Estimates, from a fitted model

ML-estimated formation energy [eV/at.]:
LiSi2 | -0.12
YbFeOF₄ | -3.3
PdC₂ (palladium carbide) | 0.34
Si2TiGa | -0.44
Chevrel-phase DyMo₆S₈ | -1.0
SiF₂ (silicon difluoride) | -2.7
Cs₀.₃K₀.₇F (cesium potassium fluoride) | -2.9
Tl₄VO₅ (thallium vanadium oxide) | -1.4
Lu₂Ge₃ (lutetium germanide) [Ia3̄] | -0.73
BeFe₂O₄ (beryllium ferrite) | -2.1
Ti₁.₂Zr₄.₈Ge₅ (titanium zirconium germanide) | -0.9
LaNi intermetallic | -0.27
Ta₄Cr₆FeS₉ (tantalum chromium iron sulfide) | -0.9
Cr3N0.49S0.49O0.05 | -0.35
ZnTmNi₄ intermetallic [F4̄3m] | -0.41
La₀.₉Y₀.₁Co₅ intermetallic | -0.08